Provenance: each value below was estimated by a machine-learned model emulating the named method, and none was calculated or measured. Some random noise has been added.

For reference, the ML-estimated r2SCAN interfacial dopant segregation energy for an interface between Sn (white tin) and Ge(001) containing substitutional N (remark: an idealized interface) is -1.9 eV.
ML-estimated r2SCAN segregation energy (energy change on moving the dopant from inside the semiconductor to its most stable interface site) for the N interstitial located at the Si(001)/BaGe boundary (remark: an idealized interface): -2.98 eV.
The ML-estimated r2SCAN interfacial segregation energy (energy at the preferred interface site, taking the semiconductor interior as zero) for Bi at a site normally held by Si at the SiGe(001) face beneath a layer of La5Si3 (remark: an idealized interface) is -2.5 eV.
Checked the ML-estimated r2SCAN dopant segregation energy (best interface site relative to the semiconductor interior, negative if the interface is preferred) for the Be_Si substitutional defect in the interfacial region of CuS2/Si(110) (remark: an idealized interface) and got -0.7 eV.
Based on ML-estimated r2SCAN, the best-site segregation energy for the Cr_i defect where Ti meets Ge(110) (remark: an idealized interface) is estimated at -3.0 eV.
The ML-estimated r2SCAN functional places the solute segregation energy (energy with the dopant at its preferred interface site less that with it in the semiconductor) for the Cr_i defect at the boundary between Ge(001) and a film of NiSi (remark: an idealized interface) at -2.5 eV.
Based on ML-estimated r2SCAN, the dopant segregation energy for an interstitial Pd atom at the interface of amorphous Y2Zr2O7 on Si3Ge(001) (remark: an idealized interface; a learned potential made the glass) is estimated at -0.1 eV.
The ML-estimated r2SCAN prediction for the best-site segregation energy (interface minus semiconductor interior) of the amorphous Dy0.9Si0.1O1.55/SiGe(001) interface with the N interstitial (remark: an idealized interface; a learned potential made the glass) is -1.38 eV.
Checked the ML-estimated r2SCAN segregation energy per atom (most stable interface position minus a position inside the semiconductor) for Se on the Si sublattice where amorphous Al0.6Si0.4O1.7 meets Si(001) (remark: an idealized interface; a learned potential made the glass) and got about -1.1 eV.
The value we adopt for the ML-estimated r2SCAN segregation energy of N at an interstitial site at the boundary between Ge(001) and a film of RhGe (remark: an idealized interface) is about -2.1 eV.
Using ML-estimated r2SCAN, we find that the dopant segregation energy (positive if the dopant prefers the semiconductor interior to every interface site) for the Al_Si substitutional defect at the Si(110) face beneath a layer of IrGa (relaxed from COD 1523837) (remark: an idealized interface) is -2.1 eV.
This section concerns Fe at an interstitial site at the junction of Li and Si(001) (remark: an idealized interface), whose interface segregation energy (lowest-energy interface site minus semiconductor bulk site) in ML-estimated r2SCAN is -1.2 eV.
Note on the PdBi2 (relaxed from COD 9012855)/SiGe(110) heterointerface hosting an extra Mo atom between lattice sites (remark: an idealized interface): segregation energy (negative when the best interface site is more stable than a site inside the semiconductor) with ML-estimated r2SCAN is -2.0 eV.
